Estimates for ideal, clean interfaces

Within ML-predicted r²SCAN+rVV10, Ca(110) on NaMgAs(101) (remark: this method failed a lab check: work of separation) is found to have a separation work of 1 J/m².

P4/mmm NbRu(111) on I4/mmm Sr4P2O(101) was studied in ML-predicted r²SCAN+rVV10 (remark: this method failed a lab check: work of separation), where its separation work equals 2.1 J/m².

Gd2BiO2(001) on WC(10-11) was studied in ML-predicted r²SCAN+rVV10, where its separation work equals 3.4 J/m².

GdTaO4(11-1) on KCl(110) was studied in ML-predicted r²SCAN+rVV10, where its separation work equals 0.5 J/m².

Within ML-predicted r²SCAN+rVV10, hexagonal Co(10-11) on LaNi2(111) is found to have a separation work of 3.1 J/m².

I4/m Nb4N5(001) on P4/nmm Ta2Se(001) was studied in ML-predicted r²SCAN+rVV10, where its separation work equals 0.9 J/m².

Within ML-predicted r²SCAN+rVV10, RuB2(001) on SrSn(010) is found to have a separation work of 2.5 J/m².

Within ML-predicted r²SCAN+rVV10, Fm-3m ErSb(100) on P4/mcc TaTe4(100) is found to have a separation work of 0.5 J/m².

CuPN2(110) on MgGeN2(100) was studied in ML-predicted r²SCAN+rVV10, where its separation work equals 2.1 J/m².

P63/mmc Mo2GaC(0001) on P63/mmc TaS2(0001) was studied in ML-predicted r²SCAN+rVV10, where its separation work equals 2.7 J/m².

La(001) on ZrSi(111) (FeB structure) was studied in ML-predicted r²SCAN+rVV10 (remark: this method has passed no lab check, and failed one on pairs that react), where its ideal work of separation (W_sep) equals 2.3 J/m².

Within ML-predicted r²SCAN+rVV10, R-3m NaHF2(01-12) on P-1 HfZrO4(101) [baddeleyite (-101)] is found to have a separation work of 1.2 J/m².

Within ML-predicted r²SCAN+rVV10, Pm-3n V3Sn(111) on I41/amd Sn(110) is found to have a separation work of 2.8 J/m².

Within ML-predicted r²SCAN+rVV10, TaNi2(110) on CoSi2(110) is found to have a separation work of 4.5 J/m².

InTe(111) on SrCN2(01-12) was studied in ML-predicted r²SCAN+rVV10 (remark: this method failed a lab check: work of separation), where its separation work equals 0.3 J/m².

TiAl(110) on Sr2NI(0001) was studied in ML-predicted r²SCAN+rVV10 (remark: this method failed a lab check: work of separation), where its separation work equals 0.3 J/m².

Within ML-predicted r²SCAN+rVV10, TiSi(001) on NaScO2(0001) (remark: this method failed a lab check: work of separation) is found to have a separation work of 0.5 J/m².

I4/mmm Y2BiO2(001) on Pm-3m ThTe(100) was studied in ML-predicted r²SCAN+rVV10, where its separation work equals 3.5 J/m².

Within ML-predicted r²SCAN+rVV10, Ba3V2O8(0001) on NiWO4(120) is found to have a separation work of 1 J/m².

Tl(10-10) on Cu2ZnSnS4(100) was studied in ML-predicted r²SCAN+rVV10 (remark: this method failed a lab check: work of separation), where its separation work equals 1 J/m².

Within ML-predicted r²SCAN+rVV10, Co2FeGa(100) on tetragonal PbTiO3(100) (remark: this method failed a lab check: work of separation) is found to have a separation work of 2.4 J/m².

P-3m1 PdTe2(0001) on R-3m TlErS2(0001) was studied in ML-predicted r²SCAN+rVV10 (remark: this method failed a lab check: work of separation), where its separation work equals 0.3 J/m².